The (0001) surface of InAl3As4 [R3m] was studied in ML-r2SCAN meta-GGA, where its ionization energy equals 5.08 eV.
Ca₂Zr₇O₁₆(145̄0) [R3̄] was studied in ML-r²SCAN+rVV10, where its ionization energy equals 6.65 eV.
Within ML-r2SCAN meta-GGA, Gd₂CdGeO₆(112) [P2₁/c] is found to have an ionization energy of 6.21 eV.
The (10-11) surface of Ba6SrO7 [R-3] was studied in ML-r2SCAN meta-GGA, where its ionization energy equals 3.08 eV.
Within ML-r²SCAN+rVV10, zinc silicate(101) [I4̄2m] is found to have an ionization energy of 7.30 eV.
Within ML-r²SCAN+rVV10, cubic cesium potassium antimonide(111) is found to have an ionization energy of 1.84 eV.
Within ML-r2SCAN meta-GGA, the (116) surface of Sr2TiSnN4 [I-4m2] is found to have an ionization energy of 3.57 eV.
The (001) surface of HfTiSnO6 [P21/c] was studied in ML-r2SCAN meta-GGA, where its ionization energy equals 7.38 eV.
Within ML-r²SCAN+rVV10, zinc gallium selenide(120) [I4̄] is found to have an ionization energy of 5.88 eV.
Within ML-r2SCAN meta-GGA, the (131) surface of BaAl2SnO6 [C2/m] is found to have an ionization energy of 6.16 eV.
Within ML-r2SCAN meta-GGA, SrBeO₂(011̄2) [P3₁21] is found to have an ionization energy of 4.86 eV.
The (100) surface of K4WO5 [P42/mnm] was studied in ML-r2SCAN meta-GGA, where its ionization energy equals 3.15 eV.
Within ML-r2SCAN meta-GGA, NdFeSeO₆(101̄2) [P3̄1c] (remark: 4f levels left out) is found to have an ionization energy of 5.95 eV.
Within ML-r2SCAN meta-GGA, C₁₂H₈O₃(001) [P1̄] is found to have an ionization energy of 5.40 eV.
Na₂Ge₃O₇(001) [Pnma] was studied in ML-r2SCAN meta-GGA, where its ionization energy equals 6.20 eV.
The (001) surface of Li4CrAsO6 [P21/c] was studied in ML-r²SCAN+U, where its ionization energy equals 4.55 eV.
Within ML-r2SCAN meta-GGA, Sn₂NiTeO₆(001) [C2/m] is found to have an ionization energy of 5.30 eV.
Within ML-r2SCAN meta-GGA, Na₃Be₂ZnN₃(130) [Cmcm] is found to have an ionization energy of 2.66 eV.
Within ML-r²SCAN+rVV10, Cs₂PtC₂(101̄0) [P3̄m1] is found to have an ionization energy of 1.53 eV.
The (10-1) surface of Cs3NbO4 [P2/c] was studied in ML-r2SCAN meta-GGA, where its ionization energy equals 3.44 eV.
YMgInTe₃(010) [Cmcm] was studied in ML-r²SCAN+rVV10, where its ionization energy equals 4.82 eV.
NaNd₂TaO₆(101̄) [P2₁/c] was studied in ML-r2SCAN meta-GGA (remark: 4f levels left out), where its ionization energy equals 5.66 eV.
Within ML-r2SCAN meta-GGA, strontium orthoborate(110) [Pnnm] is found to have an ionization energy of 4.17 eV.
InCoAl₂O₆(100) [C2/c] was studied in ML-r2SCAN meta-GGA, where its ionization energy equals 6.80 eV.
Within ML-r2SCAN meta-GGA, zircon-type gadolinium arsenate(100) is found to have an ionization energy of 7.70 eV.
Within ML-r2SCAN meta-GGA, Zr₂As₂O₇(100) [C2] is found to have an ionization energy of 6.55 eV.
Within ML-r²SCAN+rVV10, zinc thioaluminate(100) [I4̄] is found to have an ionization energy of 6.62 eV.
The (001) surface of Cs9Sc7Se14S2 [Pmmm] was studied in ML-r2SCAN meta-GGA, where its ionization energy equals 2.43 eV.
Li₆Mn₂ON₂S(101) [P4mm] was studied in ML-r²SCAN+U+rVV10, where its ionization energy equals 2.97 eV.
The (102) surface of BAl3P4 [I-42m] was studied in ML-r2SCAN meta-GGA, where its ionization energy equals 5.78 eV.
La₃TlTe₆(103̄) [P2₁/m] was studied in ML-r²SCAN+rVV10, where its ionization energy equals 4.96 eV.
Cu₂MnGeTe₂S₂(100) [C2] was studied in ML-r²SCAN+rVV10, where its ionization energy equals 4.89 eV.